All values below are estimates from a machine-learned model of what the named method would give, not calculations or measurements. Some random noise has been added.

The estimated HSE06 data give the interstitial-to-cluster binding energy for the Pd_i defect bound to a complex of one vacancy and one Si on adjoining lattice sites in germanium (remark: all defects neutral) as 3.92 eV.
This section concerns P substituting for Ge placed at the yttrium dicarbide (relaxed from COD 1532420)-on-germanium(111) interface (remark: an idealized interface), whose segregation energy per atom (most stable interface position minus a position inside the semiconductor) in estimated r²SCAN is -1.75 eV.
The relaxed separation energy per unit area obtained with estimated r2SCAN+rVV10 for platinum(001) on iridium oxide (100) with S at 3/4 monolayer coverage between them (remark: this method has passed no lab check, and failed one on pairs that react) is about 1.24 J m⁻².
For the binding energy of the complex (positive means attraction) for neutral defects for Ptᵢ-Sr_Ca in calcium difluoride (CaF₂) (Fm3̄m), the estimated HSE06 value is about 1.1 eV.
If estimated HSE06 is used for the (As$_\text{Si}$ + Cu$_\text{Si}$) complex in zinc-blende Si$_{0.5}$Ge$_{0.5}$ (ordered mixed crystal), the resulting binding energy (positive if they attract) (between neutral defects) is 1.2 eV.
Entry for Te on the Si sublattice at the buried interface of pentavanadium trisilicide (relaxed from COD 1539602)-covered SiGe(100) (remark: an idealized interface): estimated r²SCAN minimum segregation energy (interface minus semiconductor interior, at the most favourable site) = about -2.94 eV.
